Surrogate-model predictions

When diffusion of interstitial Hf in rutile SnO2 (space group P4_2/mnm, tetragonal) (+2 charge state) is calculated with surrogate r2SCAN, the migration barrier is 1.82 eV. When Br substituting for C paired with the Fe interstitial in 4H-SiC (space group P6_3mc, hexagonal) is calculated with estimated HSE06, the complex binding energy (EF at midgap, positive = bound) is -0.34 eV. When the Cu interstitial paired with the H interstitial in alpha-Al2O3 (space group R-3c, rhombohedral) is calculated with ML-estimated HSE06, the complex binding energy (neutral pair from neutral constituents, positive = bound) is 4.07 eV. We ran ML-estimated HSE06 on Sr substituting for Ga paired with Y substituting for Ga in GaN and found that its complex binding energy (neutral pair from neutral constituents, positive = bound) is 0.01 eV. We ran ML-estimated HSE06 on Mg substituting for Si paired with the vanadium interstitial in quartz (SiO2) (space group P3_221, trigonal) and found that its complex binding energy (neutral pair from neutral constituents, positive = bound) is 7.41 eV. When the F interstitial paired with the N interstitial in Si is calculated with ML-estimated HSE06, the complex binding energy (neutral pair from neutral constituents, positive = bound) is 2.43 eV. We ran ML-estimated HSE06 on Ge on Al's site next to K on Al's site in wurtzite AlN (space group P63mc) (remark: shallow levels aren't counted) and found that its E(−/0) - E_VBM is 1.56 eV. When C substituting for La paired with the La vacancy in hexagonal La2O3 (space group P-3m1, trigonal) is calculated with ML-estimated HSE06 (remark: shallow levels aren't counted), the E(4−/2−) - E_VBM is 4.37 eV. When Ba on Hf's site next to interstitial Fe in monoclinic HfO2 (space group P21/c) is calculated with ML-HSE06, the complex binding energy (Ba_Hf′′ + Fe_i••• -> (Ba_Hf-Fe_i)•, positive = bound) is 2.07 eV. We ran ML-predicted r2SCAN on the Se–vacancy pair moving on the O sublattice in bixbyite Y2O3 (space group Ia-3, cubic) (+2 charge state) and found that its migration barrier is 2.11 eV. When Na substituting for Sn paired with the vanadium interstitial in α-SnO (space group P4/nmm, tetragonal) is calculated with ML-HSE06, the complex binding energy (neutral pair from neutral constituents, positive = bound) is 1.49 eV. When Se on S's site next to interstitial K in 2H-MoS2 (space group P63/mmc) is calculated with ML-estimated HSE06, the complex binding energy (Se_S× + K_i• -> (Se_S-K_i)•, positive = bound) is -0.04 eV. When C substituting for N paired with Ga substituting for Si in beta-Si3N4 (space group P6_3/m, hexagonal) is calculated with ML-HSE06, the complex binding energy (EF at midgap, positive = bound) is -0.88 eV. We ran ML-predicted HSE06 on Be substituting for Zr paired with W substituting for Hf in ordered Hf0.5Zr0.5O2 (space group Pc, monoclinic) (ordered alloy) and found that its complex binding energy (Be_Zr′ + W_Hf•• -> (Be_Zr-W_Hf)•, positive = bound) is 0.84 eV. We ran ML-estimated HSE06 on Fe substituting for Sr paired with the Na interstitial in tetragonal TiSrO3 (remark: shallow levels aren't counted) and found that its E(2+/3+) - E_VBM is 0.37 eV. We ran estimated HSE06 on Bi at a substitutional site paired with O at a substitutional site in Ge (remark: shallow levels aren't counted) and found that its E(0/+) - E_VBM is 0.49 eV.